Surrogate-model predictions

Calculations on Pm-3m LaMg(100) on Pmmn RuB2(001) with ML-predicted r2SCAN+rVV10 yield an interfacial work of separation of 3.2 J/m^2.
Calculations on P63/mmc Ti2GaN(0001) on C2/c CaAl4O7(100) with ML-predicted r2SCAN+rVV10 (remark: this method failed a lab check: work of separation) yield an interfacial work of separation of 2.2 J/m^2.
With ML-predicted r2SCAN+rVV10, we obtain for tetragonal W2B(211)/tetragonal BaTe3(001) (remark: this method failed a lab check: work of separation) an interfacial work of separation of 2.2 J/m^2.
With ML-predicted r2SCAN+rVV10, we obtain for P63/mmc Mg(0001) on Pna21 ZnCl2(100) (remark: this method failed a lab check: work of separation) an interfacial work of separation of 0.7 J/m^2.
Calculations on hexagonal CuS(0001)/delafossite PtCoO2(01-12) with ML-predicted r2SCAN+rVV10 yield an interfacial work of separation of 1.1 J/m^2.
With ML-predicted r2SCAN+rVV10, we obtain for the Re(0001)/β-silicon nitride-type Si3N4(10−10) interface (remark: this method failed its lab check) an interfacial work of separation of 2.7 J/m^2.
With ML-predicted r2SCAN+rVV10, we obtain for hexagonal La(0001)/β-WP2(021) an interfacial work of separation of 3.2 J/m^2.
Calculations on the RuAl(110)/B-terminated TiB2(0001) interface with ML-predicted r2SCAN+rVV10 (remark: this method has passed no lab check, and failed one on pairs that react) yield an interfacial work of separation of 5 J/m^2.
Calculations on tetragonal Ta2Si(101)/SnSe(100) (Pnma) with ML-predicted r2SCAN+rVV10 (remark: this method failed a lab check: work of separation) yield an interfacial work of separation of 1.8 J/m^2.
With ML-predicted r2SCAN+rVV10, we obtain for tetragonal Zr2Ni(101)/hexagonal Cr2AlC(0001) an interfacial work of separation of 4.3 J/m^2.
With ML-predicted r2SCAN+rVV10, we obtain for tetragonal CoPt(001)/tetragonal Sn(110) an interfacial work of separation of 3.1 J/m^2.
Calculations on P2/c MgWO4(110) on Pm-3m CsCl(110) with ML-predicted r2SCAN+rVV10 yield an interfacial work of separation of 0.4 J/m^2.
Calculations on fcc Pb(110)/monoclinic As2Se3(010) with ML-predicted r2SCAN+rVV10 (remark: this method failed a lab check: work of separation) yield an interfacial work of separation of 0.4 J/m^2.
Calculations on cubic CoAl(110)/C15 YPt2(110) with ML-predicted r2SCAN+rVV10 yield an interfacial work of separation of 3.4 J/m^2.
With ML-predicted r2SCAN+rVV10, we obtain for hexagonal CdSe(11-20)/monoclinic ZrS3(001) an interfacial work of separation of 0.2 J/m^2.
With ML-predicted r2SCAN+rVV10, we obtain for rhombohedral NaLuS2(10-14)/orthorhombic Rb2Se3(010) an interfacial work of separation of 0.6 J/m^2.
Calculations on CsCl-type TbZn(111)/cubic LaS(100) with ML-predicted r2SCAN+rVV10 yield an interfacial work of separation of 1.6 J/m^2.
Calculations on tetragonal Hf5Te4(110)/tetragonal TaO2(100) with ML-predicted r2SCAN+rVV10 yield an interfacial work of separation of 0.9 J/m^2.
Calculations on CrB-type NiB(010)/marcasite-type NiSb2(010) with ML-predicted r2SCAN+rVV10 yield an interfacial work of separation of 1.5 J/m^2.
With ML-predicted r2SCAN+rVV10, we obtain for cubic Sr3SnO(110)/monoclinic MgWO4(010) (remark: this method failed a lab check: work of separation) an interfacial work of separation of 0.8 J/m^2.
With ML-predicted r2SCAN+rVV10, we obtain for the Cu(111)/Bi2O3(010) interface (remark: this method failed a lab check: a work of adhesion's change between two substrates) an interfacial work of separation of 0.7 J/m^2.
With ML-predicted r2SCAN+rVV10, we obtain for kesterite Cu2ZnSnS4(100)/tetragonal K2HgO2(001) an interfacial work of separation of 0.3 J/m^2.
Calculations on TiSi2(001) (Cmcm)/tetragonal LiOH(001) with ML-predicted r2SCAN+rVV10 (remark: this method failed a lab check: work of separation) yield an interfacial work of separation of 0.4 J/m^2.
With ML-predicted r2SCAN+rVV10, we obtain for tetragonal NbAs(103)/rhombohedral As(0001) an interfacial work of separation of 0.7 J/m^2.